Machine-learning estimates, not calculations

beta-Ga2O3 (space group C2/m), complex of substitutional La on the Ga sublattice and a N atom occupying an O site by ML-estimated HSE06 → binding energy for La_Ga(0) + N_O(0) → La_Ga–N_O(0) -0.35 eV
α-Al2O3, nearest-neighbour configuration of a single H interstitial and the Fe_i defect by ML-predicted HSE06 → binding energy, neutral complex from neutral partners 1.7 eV
monoclinic HfO2, W_Hf substitutional defect directly beside Nb on the Hf sublattice by ML-estimated HSE06 → complex binding energy for total charge +2 -0.11 eV
4H-SiC, nearest-neighbour configuration of B occupying one C site and Te occupying one Si site by estimated HSE06 → neutral complex dissociation energy 3.06 eV